Estimated by a model fitted to DFT

Formula	Symmetry	Case	Functional	Remark	Result
baddeleyite-type HfO2	-	Nb_Hf-P_O pair	surrogate HSE06	shallow levels aren't counted	transition level above valence band (-1/-2) 4.77 eV
quartz (SiO2)	P3221	substitutional Ca on the Si sublattice next to a Cu atom at an interstitial site	ML-estimated HSE06	shallow levels aren't counted	ε(0/-1) referenced to the valence band edge 2.84 eV